Formula & Space group & Method & Optical absorption per unit volume of a small spherical particle in water between 700 and 1350 nm [μm²/μm³] \\
\hline
Sr2PdAl3Sn4 & P-4m2 & ML-DFT-r2SCAN & 5.3 \\
hexagonal TmFe₃B₂ & P6/mmm & ML-DFT-r2SCAN & 4.9 \\
hexagonal Sc₃Cu₂CoAl₃ & P6̄2m & ML-DFT-r2SCAN & 6.1 \\
Ir2TaIn & I4/mmm & ML-DFT-r2SCAN & 3.7 \\
tetragonal ordered SrRu₂Ga₀.₅Al₁.₅ & P4̄m2 & ML-DFT-r2SCAN & 5.1 \\
Th5CSb3 & P63/mcm & ML-DFT-r2SCAN & 6.5 \\
orthorhombic V₂Pt₃Zr & Cmmm & ML-DFT-r2SCAN & 4.0 \\
cubic Zr₄IrY₁₂ & Im3̄m & ML-DFT-r2SCAN & 5.7 \\
orthorhombic Ta₄Cr₃Al & Pmmm & ML-DFT-r2SCAN & 3.7 \\
hexagonal ZrZn₂ & P6/mmm & ML-DFT-r2SCAN & 5.9 \\
ZrNi2P2 & I4/mmm & ML-DFT-r2SCAN & 5.1 \\
Y2NiRu & P4/mmm & ML-DFT-r2SCAN & 5.9 \\
orthorhombic Hf₂₀Ni₁₈AgPd₃Au₆ & Immm & ML-DFT-r2SCAN & 5.8 \\
monoclinic HfSc₂Nb₂Al₄C₈ & P2₁/c & ML-DFT-r2SCAN & 5.2 \\
YIr2Ge2 & I4/mmm & ML-DFT-r2SCAN & 5.9 \\
tetragonal NdGa₆ & P4/nbm & ML-DFT-r2SCAN & 2.8 \\